Machine-learning estimates for materials that may not exist:

crystal  space group  case  method  result
Sr4Ca3Ni4Ge2As5  P3m1  -  ML-DFT (r2SCAN)  A_U 0.3
Y5O2NS4  #12  (201) facet  ML-DFT (r2SCAN)  estimated E_g,surf 1.7 eV
Hg3PBr2I  #6  -  ML-hybrid DFT (HSE06)  estimated E_g^SOC 1.6 eV
Sr2YNpO6  P21/c  at 300 K  ML-r2SCAN+U  median mean free path of heat carriers 34 nm
In3Mn2Sb3O14  #2  -  ML-r2SCAN+U  first-order pressure coefficient of the electronic gap 6 meV/GPa
CaY6Al6CoRh  #51  -  ML-DFT (r2SCAN)  ω_p,max 2.5 eV
Y2CoCu4  Amm2  -  ML-DFT (r2SCAN)  minimum plasma energy ħω_p 2.4 eV
Ti3NbZn4  #98  -  ML-DFT (r2SCAN)  D(E_F) 0.49 per eV per atom
KCa3TmMg3Te8  #166  -  ML-r2SCAN+rVV10  phonon cut-off frequency ν_max 273 cm-1
CoSi3Bi3B4  #64  -  ML-DFT (r2SCAN)  ω_p,max 4.4 eV
Ag3SbO4  #91  -  ML-DFT (r2SCAN)  bulk modulus of elasticity 100 GPa
CsKHgO2  #107  -  ML-DFT (r2SCAN)  vibrational Helmholtz free energy at 200 K 0 meV atom⁻¹
Ca3Mn2O8  #166  -  ML-PBEsol+U  sum of infrared (IR) band intensities 10080 km/mol
Sr2ZnAsSb  #11  -  ML-r2SCAN+rVV10 shifted to the HSE06 gap  E_onset (direct absorption, α = 1/μm) 1.4 eV
bcc W(110) on a tetragonal WSi2(001) substrate  -  -  ML-r2SCAN+rVV10  interfacial contact potential 0.4 eV
PtAu2MoO6  Pbcm  -  ML-r2SCAN shifted to the HSE06 gap  E_onset (direct absorption, α = 1/μm) 1.6 eV
GdNi4Sn2BiO12  #146  -  ML-r2SCAN+U+rVV10 shifted to the HSE06 gap  E_onset (direct absorption, α = 1/μm) 2.4 eV
Sr6FeTi2O12  C2/m  -  ML-r2SCAN+U  arithmetic mean of the phonon frequencies 294 cm-1
C14H22O8As2S2  #2  -  ML-r2SCAN+rVV10 shifted to the HSE06 gap  estimated E_onset − E_g 0.07 eV
BiB5S2O15  #2  -  ML-r2SCAN+rVV10 and r2SCAN  sum of infrared (IR) band intensities 23003 km/mol
NdMnCoSnC  P-3m1  -  ML-DFT (r2SCAN)  bulk modulus of elasticity 102 GPa
Nd4Y2ZrAlCu2  #194  -  ML-DFT (r2SCAN)  imaginary part of the interband dielectric function at 1.5 eV 29
Ta2Co2AlSb  #122  temp. 300 K  ML-DFT (r2SCAN)  C_V per unit volume 2.3 MJ/(m³ K)
Sn(100) on top of YAlO3(100) (orthorhombic perovskite type)  -  -  ML-r2SCAN+rVV10  interface spacing 2.3 Å